Ba2NiPdS (P4/mmm) / ML-r2SCAN / formation enthalpy: -1.0 eV/atom
Sr3O7B2 (R-3m) / ML-r2SCAN / formation enthalpy: -2.8 eV/atom
MoAlGe (I4mm) / ML-r2SCAN / formation enthalpy: -0.2 eV/atom
La6Ti3Si5Pd3O28 (C2) / ML-r2SCAN / formation enthalpy: -3.0 eV/atom
HgCs4Te3 (P-43m) / ML-r2SCAN+rVV10 / formation enthalpy: -1.0 eV/atom
Ca2Sc3Si2Ni9 (Cmmm) / ML-r2SCAN / formation enthalpy: -0.5 eV/atom
NaCuSe (Cm) / ML-r2SCAN+rVV10 / formation enthalpy: -0.7 eV/atom
Zr3Cu4Ge4 (I-42m) / ML-r2SCAN / formation enthalpy: -0.4 eV/atom
Y2TaCo2 (P4/nmm) / ML-r2SCAN / formation enthalpy: 0.0 eV/atom
K2Na3Cu3SbSe7 (Cmcm) / ML-r2SCAN / formation enthalpy: -0.8 eV/atom
ScZr4Ge3 (I4/mcm) / ML-r2SCAN / formation enthalpy: -0.8 eV/atom
CeSn4O10 (I4/mmm) / ML-r2SCAN / formation enthalpy: -2.2 eV/atom
CuIn2Al2 (I4/mmm) / ML-r2SCAN / formation enthalpy: 0.0 eV/atom
Tl2BiSbS4 (Imma) / ML-r2SCAN+rVV10 / formation enthalpy: -0.4 eV/atom
Ta3S (P4/nmm) / ML-r2SCAN / formation enthalpy: -0.5 eV/atom
BaTi2GeC2 (C2/m) / ML-r2SCAN / formation enthalpy: -0.6 eV/atom